These calculated values have been blurred a little, so none is exact.

The approximate PBE0 number for the binding energy (positive if they attract) (Ga_Zn(+1) + v_In(-3) → Ga_Zn–v_In(-2)) of Ga on Zn's site next to a vacancy of In in InGaZnO4 (P2/m, an ordered alloy) (remark: Ga_Zn–v_In can rearrange into a lower defect) is 1.04 eV.
For a zirconium–lanthanum defect pair (Zr_{Al}–La_{Al}) in corundum (Al2O3) (remark: some electrons of La_Al–Zr_Al(-2) may be the host's own), approximate HSE06 gives the transition level above valence band (-1/-2) as about 7.71 eV.
For reference, the approximate r2SCAN+rVV10 with HSE06 band edges hole barrier from the lower sheet into the upper for BiBrTe on BiTeBr (remark: this method failed a lab check: barrier for holes) is -0.62 eV.
For the interface of AlGaSb (Al content 12.5%) with AlGaSb (Al content 68.75%) on GaSb(001), the electron barrier from the first layer into the second at the approximate HSE06 with spin–orbit coupling level of theory is 0.36 eV.
The table lists the approximate r2SCAN lowest energy found relative to the nearest pair (charge -1, 4.56 Å apart) for Ga on Zr's site next to Ge on Zr's site in monoclinic ZrO2 (P21/c) as 0.4 eV.
With the approximate HSE06 functional, the partition energy (inside In0.5Ga0.5As less inside InP) for S substituting for As or P at the In0.5Ga0.5As/InP(001) interface (1.43×10¹⁴ cm⁻²) works out to about 0.07 eV.
[approximate r2SCAN] The segregation energy (from the interior of GaAs) for Te replacing As at the interface between AlAs and the GaAs(001) substrate (0.78×10¹⁴ cm⁻²) is 0.06 eV.
Property: hole barrier from the first layer into the second; system: the interface of InAsP (P content 93.75%) with InGaAs (In content 56.25%) on InP(110); approximate HSE06 with spin–orbit coupling value: about -0.49 eV.
Evaluating the free energy of segregation to grain boundaries for Ge in Ru at 800 K with approximate r2SCAN gives -0.50 eV.
With approximate r2SCAN, the binding energy (positive if they attract) (Mo_W(0) + v_W(0) → Mo_W–v_W(0)) for Mo on W's site next to a vacancy of W in 2H-WSe2 (P63/mmc) is about 0.10 eV.
For β-Al1.5Ga0.5O3/β-AlIn0.25Ga0.75O3 on β-AlIn0.25Ga0.75O3(010) (remark: this method failed a lab check: barrier for holes), approximate dielectric-dependent hybrid with spin–orbit coupling gives the hole barrier from the first layer into the second as about -0.15 eV.
